Machine-learning estimates, not calculations

Si₃N₄ (P6₃/m, hexagonal), vacancy-assisted diffusion of substitutional C on N sites, β-phase, -2 charge state by ML-hybrid DFT (HSE06) -> migration barrier 4.75 eV
Al₂O₃ (C2/m, monoclinic), vacancy-assisted diffusion of substitutional P on O sites, θ-phase, -1 charge state by ML-DFT (r2SCAN) -> migration barrier 4.36 eV
CaF₂ (Fm3̄m, cubic), interstitial Sb (Sbᵢ) diffusion, fluorite-type, +3 charge state by estimated DFT (r2SCAN) -> migration barrier 1.94 eV
HfO₂ (Pca2₁, orthorhombic), interstitial N (Nᵢ) diffusion, polar orthorhombic, +3 charge state by estimated DFT (r2SCAN) -> migration barrier 1.08 eV